Learned estimates of DFT results for known or invented materials.

Task: estimate the ML-DFT-r2SCAN result for CaRu2GeN (space group Cmcm).
Answer: absorptive part of the interband relative permittivity at 1 eV 31.4

Q: What does ML-r2SCAN shifted to the HSE06 gap + SOC give for Sr2Ca14Hg2GeTe20 (space group C2/c)?
A: The refractive index n (λ → ∞) is 2.74.

Task: estimate the ML-HSE06 + SOC result for GaN/Mg0.3125Cd0.125Zn0.5625O on GaN(0001).
Answer: predicted band gap Eg of Mg0.3125Cd0.125Zn0.5625O 2.89 eV

Q: What does ML-DFT-r2SCAN give for CsMgInS3 (space group Cmcm)?
A: The negative ratio of transverse to axial strain is 0.283.

Task: estimate the ML-DFT-r2SCAN result for the (110) surface of Mg2MoO4 (space group P4122).
Answer: direction-averaged surface stress (tensile positive) 0.38 N/m

Q: What does ML-r2SCAN+rVV10 give for melt-quenched amorphous Hf25Y3.8La3.4Ta2.1O65.8 (remark: a learned potential made the glass)?
A: The mean coordination of the cations is 6.48.

Task: estimate the ML-DFT-r2SCAN result for Rh6GaAl5 (space group Cmmm).
Answer: absorptive part of the interband relative permittivity at 1.25 eV 19.7

Q: What does ML-DFT-r2SCAN give for K2PaF7 (space group C2/c)?
A: The phonon contribution to the Helmholtz free energy (T = 50 K) is 42.1 meV per atom.

Task: estimate the ML-DFT-r2SCAN result for Mg3N2 (space group C2/m).
Answer: RI 2.23

Q: What does ML-DFT-r2SCAN give for Cu2LaBS4 (space group I-42m)?
A: The predicted change in the smallest direct energy gap per unit volumetric strain is 0.86 eV.

Q: What does ML-DFT-r2SCAN give for Sc2As (space group Pbcn)?
A: The phonon contribution to the Helmholtz free energy (T = 298 K) is -13 meV per atom.

Task: estimate the ML-DFT-HSE06 result for NaBi2O3Cl (space group I-4).
Answer: predicted band gap with SOC 3.38 eV

Task: estimate the ML-r2SCAN shifted to the HSE06 gap result for Na2PaNbO6 (space group P4/mmm).
Answer: n at 589 nm 2.04

Q: What does ML-DFT-r2SCAN give for Y6CdSi2S14 (space group C2) (at 300 K)?
A: The 50% quantile of the κL-weighted phonon frequency distribution is 38.2 cm-1.

Task: estimate the ML-r2SCAN+rVV10 result for GeSiS3 (space group C2).
Answer: c-axis electron effective mass 0.75 m₀

Task: estimate the ML-r2SCAN+U result for Fe2VO3(NO4) (space group Cm).
Answer: energy of the next same-spin conduction band above the lowest conduction band 0.07 eV

Task: estimate the ML-r2SCAN + SOC result for Ba7Y6SF30 (space group R-3).
Answer: spin-splitting parameter α of the conduction band 0.0000 eV Å

Q: What does ML-DFT-r2SCAN give for SrNbPt11 (space group C2/m)?
A: The predicted band gap with SOC is 0.00 eV.

Task: estimate the ML-r2SCAN+U result for CoSnF6 (space group Fdd2).
Answer: K/μ 1.43

Q: What does ML-r2SCAN and r2SCAN+rVV10 give for Sn3Cl8 (space group P21/c)?
A: The ionic contribution to the dielectric constant is 17.9.

Task: estimate the ML-r2SCAN+U result for Ba3NiO4 (space group R-3).
Answer: phonon contribution to the Helmholtz free energy (T = 298 K) -12 meV per atom

Task: estimate the ML-DFT-r2SCAN result for Sr6La3Y2SnAu8 (space group P-62m).
Answer: crystallographic density Dx 7.93 g/cm^3

Q: What does ML-r2SCAN, of the electrons alone, at long wavelengths give for BaNb2O6 (space group C222)?
A: The RI is 2.18.

Q: What does ML-DFT-r2SCAN give for NaLaCoWO6 (space group C2/c)?
A: The phonon contribution to the Helmholtz free energy (T = 200 K) is 47.1 meV per atom.